Surrogate-model predictions

| Formula | Method | Remark | Result |
|---|---|---|---|
| cubic ScSe(100) on a NaCl-type LiI(110) substrate | surrogate r²SCAN+rVV10 | this method failed a lab check: work of separation | work of separation (WoS) 0.26 J/m2 |
| Zn(0001) on a W-terminated W2B(001) substrate | surrogate r²SCAN+rVV10 | this method has passed no lab check, and failed one on pairs that react | interfacial cleavage energy 3.51 J/m2 |
| tetragonal WB(001) on a hexagonal Ti2AlC(0001) substrate | surrogate r²SCAN+rVV10 | - | work of separation (WoS) 5.43 J/m2 |
| Os(0001) on a Li3PO4(110) substrate | surrogate r²SCAN+rVV10 | this method failed a lab check: a work of adhesion's change between two substrates | interfacial cleavage energy 0.79 J/m2 |
| NiAl(110) on a MgWO4(010) substrate | surrogate r²SCAN+rVV10 | this method failed a lab check: a work of adhesion's change between two substrates | interfacial cleavage energy 0.72 J/m2 |
| hexagonal Ta2AlC(0001) on a cubic CoSi(111) substrate | surrogate r²SCAN+rVV10 | - | work of separation (WoS) 5.37 J/m2 |
| P63/mmc Re(0001) on P42/mnm RuO2(100) | surrogate r²SCAN+rVV10 | - | work of separation (WoS) 3.35 J/m2 |
| cubic LaNi2(111) on a rhombohedral Pt2Te3(0001) substrate | surrogate r²SCAN+rVV10 | - | work of separation (WoS) 1.65 J/m2 |
| B1 NdTe(100) on a B35 CoSn(0001) substrate | surrogate r²SCAN+rVV10 | - | work of separation (WoS) 2.06 J/m2 |
| scheelite ZrGeO4(001) on an orthorhombic K2S3(100) substrate | surrogate r²SCAN+rVV10 | - | work of separation (WoS) 0.61 J/m2 |
| hexagonal NdGa2(0001) on a TiO2(100) (P42/mnm) substrate | surrogate r²SCAN+rVV10 | this method failed a lab check: work of separation | work of separation (WoS) 1.97 J/m2 |
| cubic ZrC(100) on an orthorhombic TiSi(110) substrate | surrogate r²SCAN+rVV10 | - | work of separation (WoS) 1.94 J/m2 |
| D019 Ti3Al(10-10) on a zircon-type HfSiO4(110) substrate | surrogate r²SCAN+rVV10 | this method failed a lab check: work of separation | work of separation (WoS) 2.07 J/m2 |
| cubic LaH2(111) on a tetragonal Nb3B2(111) substrate | surrogate r²SCAN+rVV10 | - | work of separation (WoS) 2.42 J/m2 |
| orthorhombic Rb2PtS2(001) on an orthorhombic Sb2Se3(101) substrate | surrogate r²SCAN+rVV10 | - | work of separation (WoS) 0.33 J/m2 |
| rhombohedral MoB2(10-14) on a tetragonal WSi2(110) substrate | surrogate r²SCAN+rVV10 | - | work of separation (WoS) 3.35 J/m2 |
| Pm-3m TiRe(100) on P2/c ScNbO4(11-1) | surrogate r²SCAN+rVV10 | this method failed a lab check: work of separation | work of separation (WoS) 2.31 J/m2 |
| tetragonal CuAl2(101) on a cubic TbHg(110) substrate | surrogate r²SCAN+rVV10 | - | work of separation (WoS) 2.18 J/m2 |
| orthorhombic Y4C5(010) on a cubic CeO2(111) substrate | surrogate r²SCAN+rVV10 | this method failed a lab check: work of separation | work of separation (WoS) 2.59 J/m2 |
| monoclinic Ni3Sn4(100) on a cubic GaP(100) substrate | surrogate r²SCAN+rVV10 | this method failed a lab check: work of separation | work of separation (WoS) 2.23 J/m2 |
| I4/mcm Mo5Si3(101) on Pm-3m ErMg(111) | surrogate r²SCAN+rVV10 | - | work of separation (WoS) 3.36 J/m2 |
| B1 LiF(100) on a cubic LiCl(100) substrate | surrogate r²SCAN+rVV10 | - | work of separation (WoS) 0.2 J/m2 |
| orthorhombic CaAg(001) on an orthorhombic KAuO2(010) substrate | surrogate r²SCAN+rVV10 | this method failed a lab check: work of separation | work of separation (WoS) 0.79 J/m2 |
| Pm-3m BaMoO3(100) on Pnma SrCaSi(001) | surrogate r²SCAN+rVV10 | this method failed a lab check: work of separation | work of separation (WoS) 2.32 J/m2 |